Machine-learning estimates, not calculations

With ML-estimated DFT-r2SCAN, we obtain for Cd-vacancy-assisted migration of Cd-site Hf in cadmium telluride (CdTe) (neutral) a migration barrier of 1.37 eV.
With ML-predicted DFT-r2SCAN, we obtain for P interstitial migration in silicon carbide (SiC) (space group P63mc, hexagonal) (4H, +1 charge state) a migration barrier of 1.73 eV.